formula	space group	system	theory	remark	result
amorphous arsenic-tellurium-sulfur (35 at.% As, 50 at.% Te and 15 at.% S)	-	-	ML-r2SCAN with HSE06's shift	a learned potential made the glass; this method failed a lab check	estimated Tauc bandgap E$_{g}$ 0.81 eV
orthorhombic In$_{4}$Se$_{2}$S	Pnnm, #58	-	ML-hybrid DFT (HSE06)	-	estimated energy band gap 0.66 eV
cubic perovskite cesium magnesium fluoride	-	fluorine monovacancy	ML-DD-RSH-CAM	further charges may be stable	(+1/0) donor level above the valence band 8.55 eV
GaCr(BO3)2	R-3	(10-11) surface	ML-DFT (r2SCAN)	-	VBM depth below vacuum 6.80 eV
trigonal Ca$_{9}$Co$_{3}$O$_{2}$	P$\bar{3}$m1, #164	-	ML-hybrid DFT (HSE06)	-	estimated energy band gap 0.00 eV
HfSi/AlGaN$_{2}$(10$\bar{1}$0) interface	-	-	ML-DFT (r2SCAN)	-	interface energy E$_{int}$ 1.02 J m⁻²
Ti in Rh at 600 K	-	-	ML-DFT (r2SCAN)	-	segregation free energy at grain boundaries (ΔF$_{seg}$) -0.16 eV
hexagonal SnPd$_{3}$Ga$_{2}$	P6$_{3}$/mmc, #194	neutral gallium monovacancy, Ga-rich growth conditions	ML-DFT (r2SCAN)	-	formation enthalpy 1.38 eV